Crystal, Method, Remark, Formation energy [eV/atom]
amorphous Si49Mg35Zr16 oxide, ML-r²SCAN+rVV10, a learned potential made the glass, -3.09